Q: What does ML-DFT-r2SCAN give for the (001) surface of Ca2SnO4 [Pbca, orthorhombic]?
A: The valence band maximum below the vacuum level is 4.73 eV.

Q: What does ML-r2SCAN with HSE06's shift give for glassy Zr0.81Ba0.12P0.07O0.441N0.982 (remark: a learned potential made the glass; this method failed a lab check)?
A: The predicted optical gap E_opt from Tauc extrapolation is 2.77 eV.

Task: estimate the ML-DFT-r2SCAN result for glassy Si0.97Mg0.03O1.798N0.115 (remark: a learned potential made the glass).
Answer: formation energy per atom -2.77 eV atom⁻¹

Task: estimate the ML-r2SCAN with HSE06 band edges result for a film of NiZn on Cd2SeTe(001) (remark: this method failed a lab check).
Answer: electron injection barrier -0.01 eV

Task: estimate the ML-DFT-r2SCAN result for Rb2AsO3F [Pnma, orthorhombic].
Answer: m_h 8.8 m₀

Q: What does ML-r2SCAN with hybrid band edges give for the GaN–a-P0.6Mg0.4O1.9 interface (remark: a learned potential made the glass; this method failed a lab check)?
A: The conduction band offset of P0.6Mg0.4O1.9 with respect to GaN is 4.14 eV.

Q: What does ML-DFT-r2SCAN give for IrSn in contact with a-Al2O3 (remark: a learned potential made the glass)?
A: The work per unit area to separate the interface without relaxation is 0.52 J/m².

Q: What does ML-r2SCAN and HSE06 give for CuAlMo2O8 [C2/c, monoclinic]?
A: The high-frequency dielectric constant ε_∞ is 7.01.